Estimates for ideal, clean interfaces

compound; functional; remark; work of separation [J/m²]
Ni(111)–Ni₂Si(210) (Co2Si type) interface; surrogate r2SCAN+rVV10; this method has passed no lab check, and failed one on pairs that react; 4.54
P63/mmc CuScO2(11-20) on Fd-3m C(100); surrogate r2SCAN+rVV10; -; 2.21
NiAl(110) on WSi₂(101); surrogate r2SCAN+rVV10; -; 3.54
LiBr(110) on Rb₂Se₃(010); surrogate r2SCAN+rVV10; -; 0.33
Ba₂ZnN₂(101) on AgInSe₂(101); surrogate r2SCAN+rVV10; -; 1.05
NbSi₂(10-10) on Ru(10-10); surrogate r2SCAN+rVV10; -; 4.78
Mo₂N(001) on Sc₃InN(110); surrogate r2SCAN+rVV10; -; 2.57
tetragonal YSi₂(001) on body-centered cubic W(111); surrogate r2SCAN+rVV10; -; 4.47
MoSi₂(101) on NbIr(101); surrogate r2SCAN+rVV10; -; 4.13
ZrIr₃(100) on TaNi₂(001); surrogate r2SCAN+rVV10; -; 5.28
ScPt(110) on NdSe₂(100); surrogate r2SCAN+rVV10; this method failed a lab check: work of separation; 1.37
Cu₃Au(100) on ScPd₃(100); surrogate r2SCAN+rVV10; -; 3.31